amorphous SiO2/HfO2 with an oxide layer of 75% Pr and 25% Sn by ML-r2SCAN (remark: a learned potential made the glass; this method failed a lab check; the HfO2 is largely crystalline) => threshold-voltage change (ΔVTH) -0.490 V
titanium(IV) oxide in P21/c, bromine-on-oxygen substitution (Br_O) by ML-r2SCAN with HSE06 band edges (remark: further charges may be stable) => (+1/0) level relative to the valence band maximum 3.43 eV
a-La0.7Hf0.3O1.65 on top of GaN by ML-r2SCAN with hybrid band edges (remark: a learned potential made the glass; this method failed a lab check) => conduction band offset (barrier for electrons) 1.81 eV
film of P4/nmm PbClF(001) on Fd-3m C(100), lattice match 2 by ML-r2SCAN+rVV10 with HSE06 band edges => valence band discontinuity ΔEv (positive if higher in the film) -1.13 eV
Zr3Ru2Ga6 in Pmmn by ML-r2SCAN => intraband plasma frequency 2.44 eV
Cs2CaZnCl6 in Fm-3m, cesium vacancy migration, ion charge: 1, path: the easiest by ML-HSE06 on a learned potential's paths => migration energy 1.21 eV
Ba2Al2Hf2O9 in Pbcn by ML-r2SCAN => average electron effective mass 1.40 m_0
Ba5Co2Sc2O12 in C2 by ML-r2SCAN+U => modulus of elasticity in shear 59 GPa
SiSe2 in P21/c, Se vacancy by ML-HSE06 (remark: further charges may be stable) => (0/-1) level relative to the valence band maximum 2.77 eV
Ta5In4 in Pnma by ML-PBEsol => predicted band gap Eg 0.00 eV
a-B13Ge27Sn60 by ML-r2SCAN+rVV10 (remark: a learned potential made the glass) => Young's modulus of elasticity 58 GPa
Ca3Ga3TaSi2O14 in P321, neutral Si vacancy, Si-rich by ML-r2SCAN => E_f 12.46 eV
Y2ZnZrO6 in R3 by ML-r2SCAN+rVV10 => predicted band gap Eg 4.52 eV
a-Ti0.44Bi0.33Ge0.23O1.835 by ML-r2SCAN (remark: a learned potential made the glass) => total dielectric constant (electronic + ionic) 22.5
S2O5 in C2/m, O migration by the vacancy mechanism, charge: -2, path: the easiest by ML-HSE06 on a learned potential's paths => migration energy 0.60 eV
(131)-oriented DyFe4Te4 surface in Cmmm by ML-BEEF-vdW, on RPBE's structures => BEEF-vdW oxygen adsorption energy E_ads -0.39 eV
Mg3Pd5Cu in I4mm by ML-r2SCAN => intraband plasma frequency 5.55 eV
Sc3SiSe2 in P-3m1 by ML-r2SCAN => average linear thermal expansivity at T = 300 K 11.7 ×10⁻⁶ K⁻¹
NbS/β-Ga2O3(100) contact by ML-r2SCAN => interfacial energy -0.01 J m⁻²
AgZnPS4 in Pna21, arsenic-on-sulfur substitution (As_S) by ML-HSE06 (remark: further charges may be stable) => (+1/0) level relative to the valence band maximum 0.54 eV
a-HfSiO4 with a largely disordered CdBi metal gate, with 7 interfacial O atoms per nm² by ML-r2SCAN (remark: a learned potential made the glass) => rigid work of separation 1.96 J m⁻²
SmInAg15Pt2 in P1 by ML-r2SCAN => modulus of elasticity in shear 29.1 GPa
Mo3O8 in Pbam by ML-r2SCAN => predicted band gap Eg 0.00 eV
iridium in Fm-3m, dilute Mn impurity by ML-r2SCAN => ΔH_sol (elemental solute reference) -0.92 eV